Neural-network predictions for known or invented materials

Compound & Theory & Remark & Electron barrier [eV] \\
\hline
PtSn4 on Ge(110) & ML-r2SCAN with HSE06 band edges & this method failed a lab check & 0.68 \\
ScNiGa2/N-terminated diamond (001) & ML-r2SCAN with HSE06 band edges & this method failed a lab check & 3.43 \\